Q: What does ML-r2SCAN give for orthorhombic SnSi (space group #62)?
A: The resistivity at 300 K is 27.5 μΩ cm.

Task: estimate the ML-r2SCAN result for tetragonal Rh$_4$MnSc$_2$As$_3$ (space group #115).
Answer: bulk modulus 155 GPa